Machine-learning estimates, not calculations

According to ML-estimated HSE06, the Cd_Si–Nb_Zr complex in zircon (O4SiZr) has a binding energy (positive if they attract) (Fermi level at mid-gap) of 1.14 eV.